Surrogate-model predictions

At the estimated r²SCAN+rVV10 level, Pm-3n V3Sb(110) on Pm-3m LaPd3(110) shows a work of separation W_sep of 4.1 J/m². According to estimated r²SCAN+rVV10, the Pd3B(010)/ThN(100) interface has a work of separation W_sep of 2.83 J/m². According to estimated r²SCAN+rVV10, C2/m Sr2Ru3O10(10-1) on Fm-3m NaCl(100) (remark: this method failed a lab check: work of separation) has a work of separation W_sep of 0.42 J/m². According to estimated r²SCAN+rVV10, the BaAu2P4(001)/Nd2O3(0001) interface has a work of separation W_sep of 0.86 J/m². According to estimated r²SCAN+rVV10, the CaO2(001)/PbTi3O7(001) interface has a work of separation W_sep of 0.91 J/m². According to estimated r²SCAN+rVV10, the Ca2ZnN2(110)/Te3SeO8(001) interface has a work of separation W_sep of 0.83 J/m². According to estimated r²SCAN+rVV10, the CsS(010)/Ge(111) interface has a work of separation W_sep of 0.62 J/m². According to estimated r²SCAN+rVV10, the WC(11-20)/tetragonal MoO2(101) interface has a work of separation W_sep of 3.99 J/m². According to estimated r²SCAN+rVV10, R-3m B13C2(0001) on Pm-3m TmAu(111) has a work of separation W_sep of 3.22 J/m². According to estimated r²SCAN+rVV10, Pm-3m YbIn(111) on P312 SrGeTeO6(0001) (remark: this method failed a lab check: work of separation) has a work of separation W_sep of 1.97 J/m². At the estimated r²SCAN+rVV10 level, the Zr3Te(110)/Co2MnGe(110) interface shows a work of separation W_sep of 4.04 J/m². At the estimated r²SCAN+rVV10 level, the β-W(100)/perovskite CaSnO3(010) interface (remark: this method failed a lab check: work of separation) shows a work of separation W_sep of 3.17 J/m². At the estimated r²SCAN+rVV10 level, the hexagonal MoTe2(0001)/Ba3P4(010) interface shows a work of separation W_sep of 0.45 J/m². According to estimated r²SCAN+rVV10, P4/mmm TiAl(101) on I41/amd Mo2N(001) has a work of separation W_sep of 3.59 J/m². At the estimated r²SCAN+rVV10 level, the Zn(0001)/RbDyS2(10-11) interface (remark: this method failed a lab check: work of separation) shows a work of separation W_sep of 0.57 J/m². According to estimated r²SCAN+rVV10, the Sr2Ru3O10(10-1)/AlP(110) interface (remark: this method failed a lab check: work of separation) has a work of separation W_sep of 2.79 J/m². According to estimated r²SCAN+rVV10, the FePt(101)/KErS2(0001) interface (remark: this method failed a lab check: work of separation) has a work of separation W_sep of 0.41 J/m². At the estimated r²SCAN+rVV10 level, the TaN(10-10) [P-62m]/NiAs(10-10) interface shows a work of separation W_sep of 2.4 J/m². According to estimated r²SCAN+rVV10, the NdHg(110)/SiO2(001) [I-42d] interface (remark: this method failed a lab check: work of separation) has a work of separation W_sep of 2.26 J/m². According to estimated r²SCAN+rVV10, the fcc Co(100)/Nb5Ge3(101) interface has a work of separation W_sep of 4.12 J/m². According to estimated r²SCAN+rVV10, Fm-3m La(100) on Pnma SrHfO3(010) (remark: this method failed a lab check: work of separation) has a work of separation W_sep of 1.57 J/m². According to estimated r²SCAN+rVV10, the Ag(100)/Cu3Al(100) interface has a work of separation W_sep of 2.42 J/m². At the estimated r²SCAN+rVV10 level, a film of Cu(111) on IrSi(011) (remark: this method has passed no lab check, and failed one on pairs that react) shows a work of separation W_sep of 3.15 J/m². According to estimated r²SCAN+rVV10, the SrMg(111)/Ni3B(010) interface has a work of separation W_sep of 2.95 J/m².